Estimated by a model fitted to DFT

[ML-estimated r2SCAN+rVV10] CoAl2O4(100) (Fd-3m)/GaAs(100) (F-43m) junction: work of separation W_sep = 1.87 J/m2
[ML-estimated r2SCAN+rVV10] ZrN(100) (Fm-3m)/FeNi3(100) (Pm-3m) junction: work of separation W_sep = 3.09 J/m2
[ML-estimated r2SCAN+rVV10] NbB(111) (Cmcm)/MoS2(0001) (R3m) junction (remark: this method failed a lab check: work of separation): work of separation W_sep = 1.05 J/m2
[ML-estimated r2SCAN+rVV10] GaN(11-20) (P63mc)/CsAgO(110) (I4/m) junction: work of separation W_sep = 0.55 J/m2
[ML-estimated r2SCAN+rVV10] Po(100) (Pm-3m)/Si(100) (Fd-3m) junction (remark: this method failed a lab check: work of separation): work of separation W_sep = 1.14 J/m2
[ML-estimated r2SCAN+rVV10] Fd-3m YNi2(111) on Pnma PbCl2(001) (remark: this method failed a lab check: work of separation): work of separation W_sep = 2.02 J/m2
[ML-estimated r2SCAN+rVV10] Ti(0001)/pseudobrookite-structured Ta3N5(110) interface (remark: this method failed its lab check): work of separation W_sep = 4.07 J/m2
[ML-estimated r2SCAN+rVV10] F-43m LuNiSb(100) on Fm-3m CaS(100): work of separation W_sep = 0.85 J/m2
[ML-estimated r2SCAN+rVV10] Ti3B4(001) (Immm)/TiO2(110) (P42/mnm) junction (remark: this method failed a lab check: work of separation): work of separation W_sep = 3.11 J/m2
[ML-estimated r2SCAN+rVV10] Pm-3m CuAu3(111) on P-3m1 Tm2O2S(0001) (remark: this method failed a lab check: work of separation): work of separation W_sep = 0.95 J/m2
[ML-estimated r2SCAN+rVV10] TiAl(101) on KBr(110) (rock salt structure) (remark: this method failed a lab check: a work of adhesion's change between two substrates): work of separation W_sep = 0.43 J/m2
[ML-estimated r2SCAN+rVV10] Ccce AuSn4(010) on P-3m1 Ta2C(0001): work of separation W_sep = 3.17 J/m2